Estimates, from a fitted model

Columns: ML-estimated ΔH_f [eV/atom]; ML-estimated melting point [kelvins]; ML-estimated Debye temperature θ_D [kelvins]; ML-estimated highest phonon frequency [cm⁻¹]; ML-estimated volume per atom [Å³/atom]
PbAg2Br6 | -0.61 570 119 182 29.6
P4/nmm TbBrO | -3.3 1635 241 495 20.0
NaZn2 | -0.06 699 258 201 19.29
P-3m1 Ba(AgO)2 | -1.3 1414 204 483 18.40
Ce0.76La0.24O1.885 | -3.8 2673 435 536 13.98
SRuO4 | -1.3 950 421 1125 11.87
Ia-3d Nd3Al5O12 | -3.6 2163 638 859 11.33
Rb2NbZnF9 | -3.1 836 278 636 15.74